Estimated by a model fitted to DFT

| Crystal | Theory | Remark | Work of separation [J m⁻²] |
|---|---|---|---|
| ScVO₄ (101)/Ge (100) interface | ML-r²SCAN+rVV10 | - | 0.62 |
| NiSi (111)/Pm (0001) interface | ML-r²SCAN+rVV10 | - | 3.44 |
| Pnma Ca2SiO4(010) on Fm-3m ZrO2(110) | ML-r²SCAN+rVV10 | - | 1.65 |
| LaZn (100)/Ti₃B₄ (001) interface | ML-r²SCAN+rVV10 | - | 2.78 |
| trigonal SiO₂ (10-10)/MnTiO₃ (01-12) interface | ML-r²SCAN+rVV10 | - | 3.68 |
| P63/mmc AuSn(10-11) on P4/mbm Nb3B2(110) | ML-r²SCAN+rVV10 | - | 3.09 |
| Ir (001) on a NbC (110) (rock salt type) substrate | ML-r²SCAN+rVV10 | this method has passed no lab check, and failed one on pairs that react | 5.44 |
| Fm-3m Ag(100) on Pnma ZrGe(001) | ML-r²SCAN+rVV10 | - | 1.82 |